{"formula": "Ba5(AsO4)3Cl", "sg": "Cm, monoclinic", "xc": "ML-r2SCANh", "remark": "without LO-TO splitting", "highest optical phonon frequency at Γ [cm^-1]": 850}
{"formula": "AlB4O7", "sg": "Cmcm, orthorhombic", "xc": "ML-r2SCAN+U", "remark": "without LO-TO splitting", "highest optical phonon frequency at Γ [cm^-1]": 1286}
{"formula": "BaCaZnSe3", "sg": "Cmcm, orthorhombic", "xc": "ML-r2SCAN+rVV10", "remark": "without LO-TO splitting", "highest optical phonon frequency at Γ [cm^-1]": 246}
{"formula": "NaRa2NpO6", "sg": "Fm-3m, cubic", "xc": "ML-r²SCAN", "remark": "without LO-TO splitting", "highest optical phonon frequency at Γ [cm^-1]": 714}
{"formula": "Li5BO4", "sg": "Pbca, orthorhombic", "xc": "ML-r²SCAN", "remark": "without LO-TO splitting", "highest optical phonon frequency at Γ [cm^-1]": 1212}
{"formula": "Hf2Be12Ga3Cu3Te24Se5", "sg": "C2/m, monoclinic", "xc": "ML-r2SCAN+rVV10", "remark": "without LO-TO splitting", "highest optical phonon frequency at Γ [cm^-1]": 590}
{"formula": "MoCr22C6", "sg": "Fm-3m, cubic", "xc": "ML-r²SCAN", "remark": "without LO-TO splitting", "highest optical phonon frequency at Γ [cm^-1]": 606}
{"formula": "FeReF6", "sg": "C2, monoclinic", "xc": "ML-r2SCAN+U+rVV10", "remark": "without LO-TO splitting", "highest optical phonon frequency at Γ [cm^-1]": 656}
{"formula": "Rb3Ta2Br9", "sg": "P6_3/mmc, hexagonal", "xc": "ML-r2SCAN+rVV10", "remark": "without LO-TO splitting", "highest optical phonon frequency at Γ [cm^-1]": 248}
{"formula": "CdCaTi2O6", "sg": "R3, rhombohedral", "xc": "ML-r2SCANh", "remark": "without LO-TO splitting", "highest optical phonon frequency at Γ [cm^-1]": 742}
{"formula": "Y2Sb", "sg": "I4/mmm, tetragonal", "xc": "ML-r2SCAN+rVV10", "remark": "without LO-TO splitting", "highest optical phonon frequency at Γ [cm^-1]": 189}
{"formula": "La7YAl8O24", "sg": "Pm-3m", "xc": "ML-r2SCANh", "remark": "without LO-TO splitting", "highest optical phonon frequency at Γ [cm^-1]": 817}
{"formula": "Ba3Y6TiZn6Te2O6", "sg": "P4mm, tetragonal", "xc": "ML-r²SCAN", "remark": "without LO-TO splitting", "highest optical phonon frequency at Γ [cm^-1]": 459}
{"formula": "Al2NCl3", "sg": "P-1, triclinic", "xc": "ML-r2SCAN+rVV10", "remark": "without LO-TO splitting", "highest optical phonon frequency at Γ [cm^-1]": 847}
{"formula": "CaC2O5", "sg": "Pna2_1, orthorhombic", "xc": "ML-HSE", "remark": "without LO-TO splitting", "highest optical phonon frequency at Γ [cm^-1]": 1765}
{"formula": "In10Te4Se6S5", "sg": "P63", "xc": "ML-r2SCAN+rVV10", "remark": "without LO-TO splitting", "highest optical phonon frequency at Γ [cm^-1]": 328}